| Compound | Space group | Method | Surface energy [J/m²] |
|---|---|---|---|
| Mg3ZrCd4 (113) | P4/mmm | ML-r²SCAN+rVV10 | 1.16 |
| FeCo2Pt6 (115) | Fmmm | ML-r2SCAN | 1.82 |